Learned estimates of DFT results for real and hypothetical materials (not simulated directly)

ML-DFT (r2SCAN) run on Fe3Ir (Cmcm, orthorhombic) finished: plasma frequency = 4.57 eV
ML-DFT (r2SCAN) run on La3Si2Ni3 (Cmcm, orthorhombic) finished: plasma frequency = 2.30 eV